{"compound": "Pt6Pd27Mo12Ni3In10", "space_group": "#25", "method": "ML-r2SCAN", "bare plasma frequency ω_pl [eV]": 2.73}
{"compound": "Ba0.5Pb0.5TiO3/BaHf0.25Ti0.75O3 heterojunction grown on NaNbO3(001)", "method": "an ML model of a dielectric-dependent hybrid + SOC", "remark": "this method failed a lab check", "valence-band offset (Ba0.5Pb0.5TiO3 minus BaHf0.25Ti0.75O3) [eV]": 1.09}
{"compound": "amorphous SiO2/HfO2 with an oxide layer of 50% Be and 50% Te", "method": "ML-r2SCAN", "remark": "a learned potential made the glass; this method failed a lab check; the HfO2 is largely crystalline", "ΔV_th [V]": -0.420}
{"compound": "Sr2TeF2", "space_group": "#139", "system": "(103) surface", "method": "ML-r2SCAN", "ionisation energy [eV]": 3.56}
{"compound": "NaCa2IO6", "space_group": "P21/c", "method": "ML-r2SCAN", "estimated bandgap energy [eV]": 3.78}
{"compound": "CaPtO3(110) with a NaI(110) overlayer", "method": "ML-r2SCAN+rVV10 with HSE06 band edges", "valence-band offset (NaI minus CaPtO3) [eV]": -0.66}
{"compound": "stannous bromide", "space_group": "#12", "method": "ML-r2SCAN+rVV10", "hole effective mass m_h* [m_0]": 0.83}
{"compound": "Ba3Al4O9", "space_group": "P-1", "system": "(100) surface, from the bulk band edges", "method": "ML-HSE06", "ionisation energy [eV]": 5.67}
{"compound": "Bi2Pd4TiHf2Sb2", "space_group": "#121", "method": "ML-r2SCAN", "remark": "without LO-TO splitting", "ω_max(Γ) [cm^-1]": 217}
{"compound": "ScB2 on InAs(001)", "method": "ML-r2SCAN with HSE06 band edges", "remark": "this method failed a lab check", "electron injection barrier [eV]": -0.45}
{"compound": "YZn(100)/HfSi2(010) stack", "method": "ML-r2SCAN+rVV10", "remark": "this method failed a lab check", "ideal work of separation (W_sep) [J m⁻²]": 4.04}
{"compound": "Au4Mg4Hf", "space_group": "#139", "system": "(001) surface", "method": "ML-RPBE", "*COOH adsorption energy ΔE from RPBE [eV]": -0.84}